Estimates, from a fitted model

For each compound: ML-estimated fundamental band gap [eV]; ML-estimated compression modulus [GPa]; ML-estimated static relative permittivity
Al4Ba2MgSb2Se12 = 2.31, 30.5, 15.5
Na2WO3 = 1.55, 93, 10.1
ZnC2(SO)2 = 3.41, 20.1, 6.6
CsZn2BCl2O3 = 6.34, 26.4, 4.86
Sr3As2GeSe8 = 1.38, 33.6, 16.1
potassium dysprosium copper arsenide (K3Dy2Cu3As7) = 0.54, 39.9, 14.8
LiNi0.95Zn0.05O2 (C2/m) = 0.53, 122, 13.7
NaTb0.85Bi0.15P2S6 (P-1) = 2.52, 31.8, 11.6
Al0.64In0.13Ga0.2185B0.0115N = 4.17, 189, 10.2
Ce0.81Er0.19O2 = 3.12, 200, 22.3
Ba3YMnSe4.5S1.5 = 1.80, 49.8, 14.4
calcium magnesium scandium selenide (Ca3MgSc2Se7) = 2.10, 52, 15.4
cubic lithium titanium manganese oxide (LiTi1.72Mn0.28O4) (Fd-3m) = 2.07, 139, 20.9
strontium lutetium selenide (SrLu2Se4) = 2.32, 60, 13.7
monoclinic Na2Cu3Cl8Se4O16 (P2_1/c) = 2.29, 18.2, 5.3
Tl3RuO4 = 1.18, 29.0, 19.0
NaIn2As0.25Sb0.75Te2 = 0.95, 26.2, 17.7
Zn0.93Ca0.07Te = 2.28, 48.1, 10.3
orthorhombic dysprosium bismuth gadolinium oxide (DyBi0.98Gd0.02O3) (Pnma) = 2.82, 96, 33.3
K5GeHO5 = 4.22, 36.5, 8.0
hexagonal aluminum indium nitride (Al0.18In0.82N) (P6_3mc) = 1.56, 142, 11.6
rubidium samarium mercury selenide (RbSmHgSe3) = 2.34, 30.0, 13.9
YbP5Pd2O16 = 2.54, 41.9, 5.9
Zn2GeSe4 = 2.11, 44.7, 10.2
cubic yttrium zirconium lanthanum oxide (Y0.94Zr2La1.06O7) (Fd-3m) = 4.94, 163, 30.3
CsZn0.16W1.84O6 = 3.37, 71, 20.6
Sr3Nd4O9 = 4.86, 107, 23.7
copper indium aluminum sulfide (CuIn0.77Al0.23S2) = 1.73, 74, 9.9
Cs3Ag(MoO4)2 = 3.46, 28.6, 8.2
BiNaOS = 1.46, 46.1, 43.3
K2Cd3Ge2S8 = 2.91, 26.8, 9.3
Ba0.2Si2O0.8 = 1.40, 67, 12.8